Estimates, from a fitted model

compound | ML-estimated band gap [eV]
Cd2TeSe 1.44
Al4GeC4 (space group P63mc) 2.27
Zr$_{0.97}$Hf$_{0.03}$Br$_{3.23}$ (space group P6$_3$/mcm, #193) 1.00
Si$_3$Sb$_2$S$_9$ 2.38
PbNb$_2$S$_2$O$_{11}$ 3.19
Cs0.95Rb0.05ScGeS4 2.65
MnI$_{1.75}$P$_{0.25}$ 2.90
Ga$_{1.8}$Cu$_{0.14}$Se$_{2.86}$ 1.92
LaCl$_{2.85}$H$_{0.15}$ 6.65
HfGe3Sb3 0.32
La$_{0.8}$Sr$_{0.2}$Cd$_3$P$_3$ 0.86
P$_{0.1}$As$_{0.9}$ 0.59
MnTeI$_2$ 1.67
InCuSiSe$_4$ 1.95
La3Y3Al10Hg2S26 2.77
CdSbSCl$_2$ 2.49
NaP2S5 2.84
Ag$_3$AuBr$_6$ 1.21
Ir$_{0.3}$Cr$_{0.7}$O$_2$ 0.47
CaZnSeO 3.46
BaPd$_3$S$_4$ 0.99
Ba$_2$SmInSe$_{4.7}$S$_{0.3}$ 2.30
KEuSnS$_4$ 1.51
SnCrTe$_3$ 0.20